Machine-learning estimates for materials that may not exist (not calculations):

Crystal & Symmetry & Method & Result \\
\hline
C18H14Br4Cl2O6 & P-1 & ML-r2SCAN+rVV10 shifted to the HSE06 gap & optical absorption coefficient for vertical transitions at a wavelength of 589 nm 0.0 per μm \\
RbAl(SO4)2 & P-3m1 & ML-r2SCAN & c-axis hole mass m$_h$,c 7.2 m_e \\